Surrogate-model predictions

Within estimated r2SCAN, Cl migration by the vacancy mechanism in AlN (P63mc) (wurtzite, on N's site, paired with a vacancy of N, charge -1) is found to have a migration barrier of 4.97 eV.
Migration of the Si interstitial in zinc-blende CdTe (doubly positive) was studied in estimated r2SCAN, where its migration barrier equals 0.81 eV.
Within estimated r2SCAN, vanadium migration by the interstitial mechanism in SiC (P63mc) (4H, charge 0) is found to have a migration barrier of 2.81 eV.
Migration of the Mn interstitial in diamond-cubic Ge (singly positive) was studied in estimated HSE06, where its migration barrier equals 0.37 eV.